Task: estimate the ML-r²SCAN result for IrNiLaGe2 in P4/nmm, No. 129.
Answer: predicted band-gap energy (incl. SOC) 0.00 eV

Q: What does ML-r2SCAN+U give for MnLuTeO6 in C2/c, No. 15?
A: The predicted band-gap energy (incl. SOC) is 1.40 eV.

Task: estimate the ML-r2SCAN+rVV10 result for Bi2MnSr in P4/mmm, No. 123.
Answer: predicted band-gap energy (incl. SOC) 0.00 eV

Q: What does ML-r²SCAN give for Pt6Ni5Mo in Immm, No. 71?
A: The predicted band-gap energy (incl. SOC) is 0.00 eV.

Task: estimate the ML-HSE06 result for C10H6N4O5Zn in P-1, No. 2.
Answer: predicted band-gap energy (incl. SOC) 3.37 eV

Task: estimate the ML-r²SCAN result for Sc3Pt9La2 in C222, No. 21.
Answer: predicted band-gap energy (incl. SOC) 0.00 eV

Task: estimate the ML-HSE06 result for GaCoRbCl6 in Imma, No. 74.
Answer: predicted band-gap energy (incl. SOC) 4.03 eV

Task: estimate the ML-r²SCAN result for Mg8CuGe2 in C2/m.
Answer: predicted band-gap energy (incl. SOC) 0.00 eV

Task: estimate the ML-r²SCAN result for Ca2Rb2SO6 in C2/m, No. 12.
Answer: predicted band-gap energy (incl. SOC) 3.76 eV

Task: estimate the ML-r²SCAN result for AgPtPdB in R3m, No. 160.
Answer: predicted band-gap energy (incl. SOC) 0.00 eV

Task: estimate the ML-HSE06 result for HgTl2GeS4 in I-42m, No. 121.
Answer: predicted band-gap energy (incl. SOC) 1.35 eV

Task: estimate the ML-r2SCAN+rVV10 result for PuHCl in P21/m, No. 11.
Answer: predicted band-gap energy (incl. SOC) 0.01 eV

Q: What does ML-r²SCAN give for Sn6Pd2Ir in P-31m, No. 162?
A: The predicted band-gap energy (incl. SOC) is 0.00 eV.

Q: What does ML-r2SCAN+rVV10 give for U3Cs11SbTe11 in P-1, No. 2?
A: The predicted band-gap energy (incl. SOC) is 0.29 eV.

Q: What does ML-r2SCAN+rVV10 give for Fr2PoF4Cl2 in I4/mmm, No. 139?
A: The predicted band-gap energy (incl. SOC) is 3.43 eV.

Task: estimate the ML-r²SCAN result for BiMgBaSbO6 in P222, No. 16.
Answer: predicted band-gap energy (incl. SOC) 2.83 eV